crystal & symmetry & system & theory & remark & formation energy of the defect with the Fermi level at mid-gap, under growth conditions that favour it [eV] \\
\hline
CsThAgPo₃ & Cmcm & H interstitial defect & an ML model of the study of a defect (r2SCAN+rVV10, against HSE06's band edges) & further charges may be stable & 1.60 \\
Bi2SiO5 & Cmc21 & Ti on Bi's site & an ML model of the study of a defect (r2SCAN, against HSE06's band edges) & further charges may be stable & 1.62 \\